Estimates, from a fitted model

# ML-estimated heat of formation [eV atom⁻¹]; ML-estimated volume per atom [Å³]
PuPt, -1.0, 22.0
Sm3UIr7, -0.67, 18.30
Rb2US4, -1.6, 30.0
PrUP3, -1.3, 21.1
ThGe2 (Fm-3m), -0.62, 23.0
H2Pu, -0.61, 12.56
NpO6Ti2, -3.4, 12.17
U0.83Ti2.17O6 (C2/m, monoclinic), -3.4, 12.13
NpAu3, -0.42, 19.61
Cs7CuPo3Br21, -1.3, 36.8
U2TeSb2, -0.8, 28.7
NpTe2, -1.1, 29.0
ThPd2.91Au0.09, -0.9, 18.22
K2O12ThW3, -2.6, 14.25
protactinium(V) fluoride (P2_1/c, monoclinic), -3.9, 15.28
PoBr2, -0.45, 34.0
ThSn4, -0.42, 26.9
Th2Si, -0.62, 27.0
UB6, -0.46, 9.60